Estimates, from a fitted model

Columns: ML-estimated modulus of elasticity [GPa]; ML-estimated linear thermal expansion coefficient [ppm/K]; ML-estimated highest phonon frequency ω_max [cm-1]; ML-estimated Debye temperature [kelvins]
Ni5Si3: 199 13.1 420 460
MnAsS: 99 15.7 338 320
EuAu4: 70 15.1 146 150
Ho2Sn2Te7: 44.2 13.6 183 170
Pd2MoB4: 294 7.7 817 520
Ag2Se0.01S0.99: 32.4 21.8 268 160
SrZrTi6Ge3: 147 10.7 334 360
Zr0.1Tm0.9: 68 12.0 144 190
Ta0.98Ti0.588Nb0.392V0.04C2: 515 7.3 716 680
CoC4W9H5: 324 7.3 1270 410
Zr3SiC2 (P6_3/mmc, #194): 297 7.8 614 590
Cu0.8Ag0.2: 117 16.3 237 300
Nb1.57Co1.43: 241 9.3 307 400
Ti2NSe: 240 11.0 545 540
ZrTaTiNbVC5: 463 7.6 725 670
Ti0.17Ni2Sn2.83: 136 14.1 265 290
SrSc4NiO8: 211 10.2 749 570
Nb6Sr2W2O21: 171 7.1 912 430
Ba0.42Ni4Sb9Sn3: 108 13.5 217 260
V2GeO7: 94 7.4 1024 440
Y2Ti3CdGe2C3: 200 9.1 619 450
LaIn2: 84 15.0 163 220
Cs3ScF6: 32.0 26.6 465 200
Hf2AlSe (P6_3/mmc, #194): 153 9.4 364 280